Surrogate-model predictions

## Na(110) deposited on CoGe(001)
ML-predicted r2SCAN+rVV10 results
work of separation: 1.44 J/m²

## Cmcm ScGe2(010) on P213 FeSi(100)
ML-predicted r2SCAN+rVV10 results
remark: this method failed a lab check: work of separation
work of separation: 3.11 J/m²